Surrogate-model predictions

We ran ML-estimated DFT (r2SCAN) on vacancy-assisted diffusion of substitutional vanadium on C sites in diamond-cubic carbon (q=0) and found that its migration barrier is 7.38 eV. We ran ML-estimated HSE06 on the Ga_Sb substitutional defect in the first coordination shell of the Ta-on-Ga substitution in cubic GaSb and found that its complex binding energy, Ga_Sb(-2) + Ta_Ga(0) → Ga_Sb–Ta_Ga(-2) is 0.23 eV. We ran surrogate r2SCAN on Cr atom at an interstitial site with charge +1 in ZnSe (zinc-blende) and found that its long-range migration barrier is 0.5 eV. We ran surrogate HSE06 on substitutional Ca on the Hf sublattice next to a K atom occupying a Hf site in polar orthorhombic HfO2 and found that its binding energy at E_F = the host's own trapped hole's level is 0.33 eV. When a vacancy on the Si sublattice with Ga substituting for C as its nearest neighbour in 4H-SiC is calculated with surrogate HSE06 (remark: shallow levels aren't counted), the +1/0 level relative to the VBM is 1.02 eV. When La on the Mo site next to P replacing a S atom in bulk 2H-MoS2 is calculated with surrogate HSE06 (remark: shallow levels aren't counted), the transition level above valence band (0/-1) is 0.75 eV. We ran ML-HSE06 on B_int, q = -1 in In0.5Ga0.5As, with In and Ga in alternate (001) planes (the real alloy is mostly random) and found that its rate-limiting migration barrier is 1.03 eV. We ran ML-HSE06 on the first-neighbour pair formed by the Co interstitial and one Zr atom in place of a host Al atom in rhombohedral perovskite LaAlO3 (remark: shallow levels aren't counted) and found that its ε(+1/0) above the valence band maximum is 4.79 eV. When Ge atom at an interstitial site with charge +2 in Al2O3 (corundum) is calculated with ML-predicted r2SCAN, the migration barrier is 2.51 eV. We ran ML-HSE06 on N migration by the interstitial mechanism in Si (Fd-3m) (diamond-cubic, charge 0) and found that its migration barrier is 0.94 eV. We ran estimated HSE06 on diffusing N interstitials in charge state +1 in zircon, ZrSiO4 and found that its hopping barrier for long-range diffusion is 2.17 eV. When substitutional C on the In sublattice diffusing with a In vacancy, q = -2 in InP (F-43m) (zinc-blende) is calculated with ML-predicted HSE06, the diffusion barrier is 3.18 eV.